SbAsF8 (P21/m) by ML-r2SCAN+rVV10 shifted to the HSE06 gap -> Abbe number 50
Ba2BiInS5 (Cmc21) by ML-r2SCAN+rVV10 and r2SCAN -> largest harvesting figure 0.8 GPa
Sr2RhIrMg6 (R-3m) by ML-r2SCAN -> reflectance (633 nm) 46 %
SrPd5(0001) deposited on CrB(010) by ML-r2SCAN+rVV10 -> shortest distance across 2.3 Å
Mg3P2(110) covered by RbAu(110) by ML-r2SCAN+rVV10 with HSE06 band edges -> conduction offset (film less substrate) -1.1 eV
ZnNi2As6Se12 (P213) by ML-r2SCAN -> Young's modulus 43 GPa
AgHg2F3 (C2/m) by ML-r2SCAN shifted to the HSE06 gap -> Abbe number 9
ZrCo4Si8 (I4/mmm) by ML-r2SCAN -> largest atomic moment 0.32 μB
AuRu2O3F6 (Cm) by ML-r2SCAN -> distance to the next valence band of its spin 0.15 eV
Sr2LaInSe5 (Cmc21) by ML-r2SCAN+rVV10 shifted to the HSE06 gap -> refractive index at 589 nm 2.8
Ba5Hf3O10(O2) (P2/m) by ML-r2SCAN+rVV10 -> distance to the next valence band 0.00 eV
Ga7AlP8 (F-43m), at 300 K by ML-r2SCAN -> frequency below which heat is carried (90%) 108 cm-1
RaK2F8 (I422) by ML-r2SCAN -> hole mass (in the ab plane) 15 m_e
In3AuN4 (Cm), temperature: 300 K by ML-r2SCAN -> lattice thermal diffusivity 7 mm²/s
MgInAsSe (R3m), temperature: 300 K by ML-r2SCAN+rVV10 -> median speed (heat carriers) 2.1 km/s
Be4Se3S (P-43m), Se self-interstitial, optimal growth conditions for forming the defect by ML-r2SCAN with HSE06 band edges (remark: further charges may be stable) -> formation energy with Fermi level at valence band top (charge 0) 3.6 eV
La2NiCu3Ge4 (P-4m2) by ML-r2SCAN -> reflectance (650 nm) 51 %
Ta2V3Ir (P63/mmc) by ML-r2SCAN -> mean sound speed 3.2 km/s
ZrMn3SiGe2 (P2) by ML-r2SCAN -> elastic constant (C12) 59 GPa
Sr9Zn6CuPd2 (Pm) by ML-r2SCAN -> net moment 0.00 μB/atom
Mg2BeCd7S10 (P3m1) by ML-r2SCAN -> largest shear d 12 pC/N
Zr2Ni6Si (C2/m) by ML-r2SCAN -> lead of parallel spins over the best other order 1 meV per magnetic atom
Y3Hf3Sc6FeSbTe4 (Amm2) by ML-r2SCAN -> hydrostatic bulk modulus 79 GPa
La2MgF12 (R-3) by ML-r2SCAN+rVV10 -> density 4.1 g/cm³
La3Pb3IBr2O6 (Cmcm) by ML-r2SCAN -> birefringence 0.09
NbNiRuZn (P-1) by ML-r2SCAN -> interband ε2 (0.75 eV) 38
Sr6Al5InCo2Te4 (R-3m) by ML-r2SCAN -> interband ε2 (3 eV) 10
Ba2Sr2BeO5 (P212121) by ML-r2SCAN -> reflectance below the gap 0.10
Ta6MoCr (I4/mmm) by ML-r2SCAN -> reflectance (650 nm) 52 %
Li2TiWO6 (P2/c) by an ML model of an independent-particle absorption spectrum (r2SCAN, shifted to HSE06's gap) -> birefringence at 589 nm 0.14
Nd3AlO6 (Cmc21) by ML-r2SCAN -> hole polaron binding 305 meV
Sn4SbTeIrPt2Rh (P-42m) by ML-r2SCAN -> interband ε2 (5 eV) 9